Surrogate-model predictions

estimated HSE06 predicts that the I_N substitutional defect with Y on the Ga sublattice as its nearest neighbour in wurtzite GaN has a stabilization energy of the pair in I_N(0) + Y_Ga(0) → I_N–Y_Ga(0) of 0.17 eV.